Surrogate-model predictions

{"formula": "Pm-3m RuAl(110) on P63/m Si3N4(11-20)", "xc": "estimated r2SCAN+rVV10", "remark": "this method failed a lab check: work of separation", "work of separation [J/m²]": 3.16}
{"formula": "I4/mmm TiAl3(112) on P63/mmc Os(10-10)", "xc": "estimated r2SCAN+rVV10", "work of separation [J/m²]": 4.81}
{"formula": "I-4 Zr3Te(100) on P6/mmm YB2(11-20)", "xc": "estimated r2SCAN+rVV10", "work of separation [J/m²]": 3.19}
{"formula": "Cmcm ZrSi2(021) on Cmcm NbB(111)", "xc": "estimated r2SCAN+rVV10", "work of separation [J/m²]": 3.54}
{"formula": "orthorhombic cadmium diphosphide (110) on top of tetragonal magnesium silicon arsenide (100)", "xc": "estimated r2SCAN+rVV10", "work of separation [J/m²]": 1.3}
{"formula": "orthorhombic ZrPtGe(001) on top of orthorhombic nickel monosilicide (011)", "xc": "estimated r2SCAN+rVV10", "work of separation [J/m²]": 2.81}
{"formula": "Fm-3m LaH2(110) on I4mm BaSrTi2O6(100) [perovskite (110)]", "xc": "estimated r2SCAN+rVV10", "remark": "this method failed a lab check: work of separation", "work of separation [J/m²]": 1.94}
{"formula": "cubic gallium arsenide (110) on top of trigonal beryllium fluoride (101̄1)", "xc": "estimated r2SCAN+rVV10", "work of separation [J/m²]": 0.32}
{"formula": "P-6m2 TaN(10-11) on Fm-3m PtIn2(111)", "xc": "estimated r2SCAN+rVV10", "work of separation [J/m²]": 3}
{"formula": "C49 zirconium disilicide (021) on top of cubic TmMg(110)", "xc": "estimated r2SCAN+rVV10", "work of separation [J/m²]": 2.93}
{"formula": "Fm-3m NaH(100) on Cc Cu2SiSe3(010)", "xc": "estimated r2SCAN+rVV10", "work of separation [J/m²]": 0.38}
{"formula": "L12 NbRh₃(100) on top of tetragonal AlInP₂(100) [zincblende (110)]", "xc": "estimated r2SCAN+rVV10", "remark": "this method failed a lab check: work of separation", "work of separation [J/m²]": 3.62}
{"formula": "I-42m Cu2CdSnS4(001) on Aem2 Bi2TeO5(100)", "xc": "estimated r2SCAN+rVV10", "work of separation [J/m²]": 0.41}
{"formula": "cubic ScPt(111) on top of full-Heusler Co₂FeAl(111)", "xc": "estimated r2SCAN+rVV10", "work of separation [J/m²]": 3.5}
{"formula": "film of beryllium(0001) on Sr-terminated strontium zirconate (101) (orthorhombic perovskite structure)", "xc": "estimated r2SCAN+rVV10", "remark": "this method failed a lab check: a work of adhesion's change between two substrates", "work of separation [J/m²]": 0.97}
{"formula": "face-centered cubic rhodium(111) on top of cubic mercuric fluoride (111)", "xc": "estimated r2SCAN+rVV10", "remark": "this method failed a lab check: work of separation", "work of separation [J/m²]": 1.53}
{"formula": "monoclinic Ni₃Sn₄(001) on top of tetragonal AgLaOS(102)", "xc": "estimated r2SCAN+rVV10", "remark": "this method failed a lab check: work of separation", "work of separation [J/m²]": 1.28}
{"formula": "Au(001) on YOF(0001) (rhombohedral oxyfluoride structure)", "xc": "estimated r2SCAN+rVV10", "remark": "this method failed a lab check: a work of adhesion's change between two substrates", "work of separation [J/m²]": 0.47}
{"formula": "cubic scandium trialuminide (111) on top of cubic calcium(111)", "xc": "estimated r2SCAN+rVV10", "work of separation [J/m²]": 1.66}
{"formula": "P21/c Co2Al9(101) on 6H SiC(0001)A", "xc": "estimated r2SCAN+rVV10", "remark": "this method failed a lab check: work of separation", "work of separation [J/m²]": 4.42}
{"formula": "Fm-3m LuS(100) on Fm-3m Ag(100)", "xc": "estimated r2SCAN+rVV10", "work of separation [J/m²]": 1.48}
{"formula": "hexagonal Ti₂AlC(0001) on top of orthorhombic ZrPtGe(001)", "xc": "estimated r2SCAN+rVV10", "work of separation [J/m²]": 4.48}
{"formula": "I-42d ZnSnAs2(110) on R-3m Ca2PI(10-14)", "xc": "estimated r2SCAN+rVV10", "work of separation [J/m²]": 0.73}
{"formula": "hexagonal Hf₅Al₃N(0001) on top of hexagonal yttrium disilicide (112̄0)", "xc": "estimated r2SCAN+rVV10", "work of separation [J/m²]": 3.09}